Estimates, from a fitted model

Columns: ML-estimated refractive index n; ML-estimated thermal conductivity [W/(cm K)]
FeBS3: 2.7 0.0452
CsFeI3: 2.0 0.0060
Ca3Al2H12S12: 2.0 0.0133
BaNd2Se4: 2.7 0.0119
Rb2CeCl6: 1.7 0.0102
K2LiAsO4: 1.6 0.0151
CaFI: 1.8 0.0233
LuIr3(BO3)4: 2.2 0.078
Ca2.5La1.5Bi3: 3.8 0.0149
Cr2As4O11: 1.9 0.0368
Ba2Cd3Ge3O11: 1.8 0.0201
CaPr2Se4: 2.9 0.0123
Pb3Sr2Nb4O15: 2.3 0.0114
I2PdH4: 2.1 0.0162
CaH4Br2O8: 1.6 0.0130
F6Cl6: 1.7 0.0177
K4CdTe2Cl14: 1.8 0.0050
Tl4PBiSe2O12: 2.0 0.0072
Cs3Al3Ge3Bi4O18: 1.9 0.0136
Al3Li5F14: 1.4 0.051
LiNiF3 (Pnma): 1.5 0.0389
TePbO4: 2.2 0.0203
Rb2CrH8Cl5O4: 1.6 0.0101
Co2CuH4Cl2O4: 1.8 0.0291
CdTeO5H2: 1.8 0.0279
Sb2Cl3Si4: 2.8 0.0326
La0.05Eu0.95F3 (Pnma): 1.6 0.0248
Ga4Au2O9: 2.2 0.055
S2O: 1.9 0.0387
Sm2Y2V2O11: 2.0 0.0292
Hg(NH3)2Br2: 1.8 0.0100
MnF2(H2O)6: 1.5 0.0168